# Estimates from a network trained on simulations for possibly hypothetical materials

ML-r2SCAN gives a (2 0 1)-oriented Sr<sub>2</sub>Sn<sub>3</sub>PtWO<sub>9</sub> surface (P4/mbm, no. 127) an ionization potential of 4.32 eV. ML-r2SCAN gives Sr<sub>6</sub>Hf<sub>7</sub>Pb<sub>2</sub>O<sub>23</sub> (R-3, no. 148) a static permittivity of 35.5. ML-HSE06 gives Co at the Mg position in Mg<sub>2</sub>GeO<sub>4</sub> (Fd-3m, no. 227) (remark: further charges may be stable) a transition level above valence band (+1/0) of 1.86 eV. ML-r2SCAN gives the (100) surface of Pt5AuZn4 (P4/mmm) a work function of 4.62 eV. ML-r2SCAN+rVV10 gives a dilute Ca solute in Sb (R-3m) a heat of solution from its element of -1.09 eV. ML-r2SCAN+rVV10 with HSE06 band edges predicts that Im-3m Fe(111) on top of P3<sub>1</sub>21 Te(10-10) (remark: this method failed a lab check) has an electron barrier of 0.28 eV. ML-r2SCAN+rVV10 with HSE06 band edges gives a film of I-42m Cu<sub>2</sub>HgGeS<sub>4</sub>(110) on P6<sub>3</sub>mc ZnO(0001)B, fit 2 a valence offset (film less substrate) of 1.19 eV. ML-r2SCAN+rVV10 with HSE06 band edges predicts that I4/mcm CuAl2(110) on R3m InSe(0001) (remark: this method failed a lab check) has an electron barrier of -0.21 eV. ML-r2SCAN with hybrid band edges gives a film of a-Al<sub>0.8</sub>B<sub>0.2</sub>O<sub>1.5</sub> on Si (remark: a learned potential made the glass; this method failed a lab check) an electron barrier of 1.84 eV. ML-r2SCAN+rVV10 with HSE06 band edges predicts that P at the Se position in ScInSe<sub>2</sub> (R3m, no. 160) (remark: further charges may be stable) has a transition level above valence band (0/-1) of 0.00 eV. ML-r2SCAN gives Ba4Ca3YGe16 (R3m) an estimated band gap of 0.00 eV. ML-r2SCAN+rVV10 gives amorphous Si84Ge11Fe5 oxide (remark: a learned potential made the glass) a density of 2.46 g/cm³. ML-r2SCAN and r2SCAN+rVV10 gives K<sub>2</sub>AsP<sub>2</sub> (Fddd, no. 70) a static permittivity of 7.9. ML-r2SCAN+rVV10 gives Mg<sub>6</sub>AuGe<sub>2</sub> (P-62m, no. 189) a bulk modulus of 62 GPa. ML-r2SCAN predicts that V2Sb7Mo14S17 (P2/c) has an energy of formation of -0.68 eV per atom. ML-r2SCAN+rVV10 gives Fd-3m LaRu<sub>2</sub>(100)/P2<sub>1</sub>2<sub>1</sub>2<sub>1</sub> BaSiO<sub>3</sub>(001) (remark: this method failed a lab check) a work of separation of 1.04 J/m². ML-r2SCAN predicts that Ti4As2O11 (C2/c) has a hole mass of 3.9 m_e. ML-r2SCAN gives a (1 0 -1)-oriented Zn<sub>7</sub>GeRuMo<sub>15</sub>O<sub>56</sub> surface (P1, no. 1) a surface energy of 0.35 J/m². ML-r2SCAN+rVV10 gives PtO (P6<sub>3</sub>/mmc, no. 194) an estimated band gap of 0.00 eV. ML-r2SCAN+rVV10 predicts that monolayer SnSe2 on Cd(0001) has a unrelaxed work of separation of 0.67 J/m². ML-HSE06 + SOC predicts that In0.25Al0.375Ga0.375N/GaN on In0.125Ga0.875N(0001) (remark: this method failed a lab check) has an electron barrier from the first layer into the second of 0.18 eV. ML-r2SCAN gives the (100) surface of Ba3YO4 (I4/mmm) a surface energy of 0.38 J/m². ML-r2SCAN gives MgRh3 (Pm-3m) a mean linear thermal expansion at 300 K of 10.8 ppm/K. ML-r2SCAN+rVV10 gives C<sub>2</sub>H<sub>10</sub>O<sub>3</sub>S (P2<sub>1</sub>/c, no. 14) a shear modulus of 6.5 GPa.